Neural-network predictions

Pt3Fe in Fm-3m | ML-r2SCAN (remark: without LO-TO splitting) | top optical phonon: 196 cm⁻¹
K3Br2ClF12 in R3 | ML-r2SCAN (remark: without LO-TO splitting) | top optical phonon: 573 cm⁻¹
LiCdPdF6 in P-31c | ML-r2SCAN+U (remark: without LO-TO splitting) | top optical phonon: 545 cm⁻¹
rhodium magnesium boride (Rh5MgB2) in I4/mcm | ML-r2SCAN (remark: without LO-TO splitting) | top optical phonon: 595 cm⁻¹